# Approximate values from a learned model for real and hypothetical materials (not calculations)

When PbGa2O4 (Ama2, no. 40) is calculated with ML-DFT-r2SCAN, the P-wave velocity V_P is 4.19 km/s.

We ran ML-DFT-r2SCAN on MgPb2UO6 (P21/m, no. 11) and found that its P-wave velocity V_P is 3.79 km/s.

When Fe7Ag4Sn4Ru (I4mm, no. 107) is calculated with ML-DFT-r2SCAN, the P-wave velocity V_P is 4.23 km/s.

When ZnCdSe2 (Pm, no. 6) is calculated with ML-r2SCAN+rVV10, the P-wave velocity V_P is 3.84 km/s.

We ran ML-DFT-r2SCAN on Ba8Mn8O21 (C2, no. 5) and found that its P-wave velocity V_P is 5.62 km/s.

We ran ML-r2SCAN+U on La2ZnTiO6 (lanthanum zinc titanate) (P-1, no. 2) and found that its P-wave velocity V_P is 6.12 km/s.

When TaB12RuC4 (I4mm, no. 107) is calculated with ML-DFT-r2SCAN, the P-wave velocity V_P is 9.69 km/s.

We ran ML-DFT-r2SCAN on Hf5Ga3O (P63/mcm, no. 193) and found that its P-wave velocity V_P is 4.73 km/s.